Surrogate-model predictions

With surrogate HSE06, we obtain for Sr on Hf's site next to interstitial F in HfO2 in Pca21 (remark: shallow levels aren't counted) a ε(-1/-3) referenced to the valence band edge of 1.9 eV.
Calculations on a nearest-neighbor pair of a V_N vacancy and arsenic on the nitrogen site in wurtzite AlN with surrogate HSE06 (remark: shallow levels aren't counted) yield a 0/-1 charge-state transition energy above the VBM of 4.46 eV.
With ML-predicted HSE06, we obtain for the Ge_Si-Sc_C complex in 4H-SiC in P63mc (remark: shallow levels aren't counted) a E(+1/0) − E_VBM of 1.19 eV.
Calculations on Zr occupying one Al site in the first coordination shell of the Fe-on-Al substitution in α-Al2O3 with ML-predicted HSE06 (remark: shallow levels aren't counted) yield a transition level for +2/+1 relative to the VBM of 0.74 eV.
Calculations on Ba on Zr's site next to Mg on Zr's site in baddeleyite (ZrO2) with ML-predicted HSE06 (remark: shallow levels aren't counted) yield a ε(-2/-4) − E_V of 2.48 eV.